Estimates for ideal, clean interfaces

Ni(111) deposited on CaWO4(112) (scheelite structure) by ML-estimated r2SCAN+rVV10 (remark: this method failed a lab check: a work of adhesion's change between two substrates) -> interfacial work of separation 0.92 J m-2
hexagonal LaGa2(0001)/tetragonal Zr5Te4(100) junction by ML-estimated r2SCAN+rVV10 -> interfacial work of separation 1.04 J m-2
orthorhombic Pb3O4(110)/hexagonal BeO(10-10) junction by ML-estimated r2SCAN+rVV10 -> interfacial work of separation 0.46 J m-2
hexagonal Tc(0001)/cubic YPt3(111) junction by ML-estimated r2SCAN+rVV10 -> interfacial work of separation 4.03 J m-2
Im-3m Ta(111) on P63/mmc Co(10-11) by ML-estimated r2SCAN+rVV10 -> interfacial work of separation 4.3 J m-2
rhombohedral LaAlO3(10-14)/α-NdB3O6(10-1) junction by ML-estimated r2SCAN+rVV10 -> interfacial work of separation 1.18 J m-2
cubic ZrB12(111)/monoclinic NbSb2(001) junction by ML-estimated r2SCAN+rVV10 -> interfacial work of separation 4.12 J m-2
tetragonal BaNb7O9(001)/cubic Li2S(111) junction by ML-estimated r2SCAN+rVV10 (remark: this method failed a lab check: work of separation) -> interfacial work of separation 0.72 J m-2
tetragonal SnO(001)/cubic GeTe(100) junction by ML-estimated r2SCAN+rVV10 -> interfacial work of separation 0.29 J m-2
cubic SrZrO3(110)/cubic Mg2Sn(111) junction by ML-estimated r2SCAN+rVV10 -> interfacial work of separation 0.99 J m-2
hexagonal Ti(0001)/cubic Ba3SnO(110) junction by ML-estimated r2SCAN+rVV10 -> interfacial work of separation 1.42 J m-2
cubic LaRu2(111)/Cu3Au-type NbIr3(100) junction by ML-estimated r2SCAN+rVV10 -> interfacial work of separation 3.7 J m-2
monoclinic Co2Al9(001)/tetragonal MoB(001) junction by ML-estimated r2SCAN+rVV10 -> interfacial work of separation 4 J m-2
TiSi2(010) (Cmcm)/cubic ScS(100) junction by ML-estimated r2SCAN+rVV10 -> interfacial work of separation 2.82 J m-2
Fm-3m La(110) on F-43m ErNiSb(110) by ML-estimated r2SCAN+rVV10 (remark: this method failed a lab check: work of separation) -> interfacial work of separation 2.23 J m-2
Sc(0001) deposited on Ti-terminated Ti5Si3(10−11) (Mn5Si3 structure) by ML-estimated r2SCAN+rVV10 (remark: this method has passed no lab check, and failed one on pairs that react) -> interfacial work of separation 3.23 J m-2
tetragonal Zr2Si(101)/tetragonal NbRu(110) junction by ML-estimated r2SCAN+rVV10 -> interfacial work of separation 4.45 J m-2
orthorhombic Y3Ge4(001)/cubic Ge(111) junction by ML-estimated r2SCAN+rVV10 (remark: this method failed a lab check: work of separation) -> interfacial work of separation 1.77 J m-2
P6/mmm NdGa2(10-12) on Fm-3m TiN(100) by ML-estimated r2SCAN+rVV10 -> interfacial work of separation 1.55 J m-2
tetragonal TiAl(001)/cubic NaF(100) junction by ML-estimated r2SCAN+rVV10 (remark: this method failed a lab check: work of separation) -> interfacial work of separation 0.39 J m-2
hexagonal LaCu2(10-11)/hexagonal MoP(0001) junction by ML-estimated r2SCAN+rVV10 -> interfacial work of separation 3.32 J m-2
I4122 CdAs2(110) on Pna21 BeSiN2(100) by ML-estimated r2SCAN+rVV10 -> interfacial work of separation 0.96 J m-2
P63/mmc Co(0001) on Pnma GeSe(100) by ML-estimated r2SCAN+rVV10 (remark: this method failed a lab check: work of separation) -> interfacial work of separation 1.61 J m-2
P6/mmm HfB2(10-11) on Pmmn TaNi3(100) by ML-estimated r2SCAN+rVV10 -> interfacial work of separation 4.38 J m-2
Zn(0001) deposited on N-terminated Ti3AlN(111) (antiperovskite structure) by ML-estimated r2SCAN+rVV10 (remark: this method has passed no lab check, and failed one on pairs that react) -> interfacial work of separation 1.69 J m-2
tetragonal ZrAl3(001)/cubic VH2(110) junction by ML-estimated r2SCAN+rVV10 -> interfacial work of separation 2.67 J m-2
cubic CsPbF3(100)/TiO2(100) (P42/mnm) junction by ML-estimated r2SCAN+rVV10 -> interfacial work of separation 0.47 J m-2
Pm-3m ThRh3(110) on P-4m2 AlInAs2(001) [zincblende (100)] by ML-estimated r2SCAN+rVV10 (remark: this method failed a lab check: work of separation) -> interfacial work of separation 2.74 J m-2
Fm-3m Cu(111) on Pbcn V2C(110) by ML-estimated r2SCAN+rVV10 -> interfacial work of separation 3.78 J m-2
TiAl(101) deposited on YSi(010) (CrB structure) by ML-estimated r2SCAN+rVV10 (remark: this method has passed no lab check, and failed one on pairs that react) -> interfacial work of separation 2.04 J m-2
fcc Cu(100)/cubic GaAs(111)B junction by ML-estimated r2SCAN+rVV10 (remark: this method failed a lab check: work of separation) -> interfacial work of separation 1.96 J m-2
P-43m Cu3TaS4(100) on Cmc21 Rb2S3(010) by ML-estimated r2SCAN+rVV10 -> interfacial work of separation 0.94 J m-2